{"compound": "Cu₃SiO₅", "space_group": "P1", "method": "ML-r2SCAN meta-GGA", "magnetic moment per atom [μB per atom]": 0.000}
{"compound": "HfNbPd₆ intermetallic", "space_group": "P6₃/mmc", "method": "ML-r2SCAN meta-GGA", "magnetic moment per atom [μB per atom]": 0.000}
{"compound": "ZnHgGeSiAsP3", "space_group": "P1", "method": "ML-r2SCAN meta-GGA", "magnetic moment per atom [μB per atom]": 0.000}
{"compound": "hafnium nickel nitride (Hf₃NiN)", "space_group": "Cmcm", "method": "ML-r2SCAN meta-GGA", "magnetic moment per atom [μB per atom]": 0.000}
{"compound": "rhodium iridium arsenide (RhIr₆As)", "space_group": "C2/m", "method": "ML-r2SCAN meta-GGA", "magnetic moment per atom [μB per atom]": 0.000}
{"compound": "Nb2BaTe6", "space_group": "C2/m", "method": "ML-r2SCAN+D4", "magnetic moment per atom [μB per atom]": 0.000}
{"compound": "LiGd(CO3)2", "space_group": "I-42d", "method": "ML-r2SCAN meta-GGA", "magnetic moment per atom [μB per atom]": 0.661}
{"compound": "Li₄Mg₃SiMo₄", "space_group": "P4/nmm", "method": "ML-r2SCAN+D4", "magnetic moment per atom [μB per atom]": 0.000}
{"compound": "Pt3Pd2", "space_group": "R-3m", "method": "ML-r2SCAN meta-GGA", "magnetic moment per atom [μB per atom]": 0.004}
{"compound": "Cs6Ce2PuNi6Se12", "space_group": "C2/m", "method": "ML-r2SCAN meta-GGA", "magnetic moment per atom [μB per atom]": 0.111}
{"compound": "tungsten platinum silicide (WPtSi₄)", "space_group": "Cmce", "method": "ML-r2SCAN meta-GGA", "magnetic moment per atom [μB per atom]": 0.000}
{"compound": "KAlOSe", "space_group": "Fmmm", "method": "ML-r2SCAN+rVV10", "magnetic moment per atom [μB per atom]": 0.000}
{"compound": "Cs₆ScTeRh₃O₁₂", "space_group": "P1̄", "method": "ML-r2SCAN meta-GGA", "magnetic moment per atom [μB per atom]": 0.000}
{"compound": "Sr₁₅Al₄Zn₆Co₂Pd₆", "space_group": "C2/m", "method": "ML-r2SCAN meta-GGA", "magnetic moment per atom [μB per atom]": 0.002}
{"compound": "eta-Mo₃Co₃N", "method": "ML-GGA-PBEsol", "magnetic moment per atom [μB per atom]": 0.077}
{"compound": "Ge₂CrO₇", "space_group": "P2₁", "method": "ML-r2SCAN+rVV10", "magnetic moment per atom [μB per atom]": 0.000}
{"compound": "hafnium zirconium nitride (Hf₃Zr₆N)", "space_group": "Cmc2₁", "method": "ML-r2SCAN meta-GGA", "magnetic moment per atom [μB per atom]": 0.000}
{"compound": "NaCa₃SiS₃", "space_group": "P4̄2m", "method": "ML-r2SCANh", "magnetic moment per atom [μB per atom]": 0.000}
{"compound": "hafnium magnesium zirconium oxide (HfMg₄Zr₇O₂₀)", "space_group": "P1̄", "method": "ML-r2SCAN+U", "magnetic moment per atom [μB per atom]": 0.000}
{"compound": "rubidium chloride (Rb₂Cl)", "space_group": "I4/mmm", "method": "ML-vdW-DF3-opt2", "magnetic moment per atom [μB per atom]": 0.000}
{"compound": "K₂Mg₁₄Al₇Mo₇PtO₃₀", "space_group": "P2/m", "method": "ML-r2SCAN+rVV10", "magnetic moment per atom [μB per atom]": 0.000}
{"compound": "MnPd₅Al₄ intermetallic", "space_group": "C2/m", "method": "ML-r2SCAN meta-GGA", "magnetic moment per atom [μB per atom]": 0.001}
{"compound": "potassium titanium fluoride (KTi₂F₇)", "space_group": "I4/mmm", "method": "ML-rev-vdW-DF2", "magnetic moment per atom [μB per atom]": 0.000}
{"compound": "Tb2FeIr4Ge3", "space_group": "P-4m2", "method": "ML-r2SCAN meta-GGA", "remark": "4f moments left out", "magnetic moment per atom [μB per atom]": 0.000}